Calculated results with some random noise added

| formula | case | theory | result |
|---|---|---|---|
| wurtzite AlN | complex of a C_N substitution and the N vacancy | approximate HSE06 | binding energy, neutral complex from neutral partners 4.28 eV |
| baddeleyite (ZrO2) | Ti on Zr's site next to a vacancy of O | approximate HSE06 | fixed-charge binding energy (q = -1) 0.29 eV |